Learned estimates of DFT results for real and hypothetical materials (not calculations).

Calculations on NdTb [#194] with ML-DFT (r2SCAN) yield an interband ε2 (1.5 eV) of 26.1.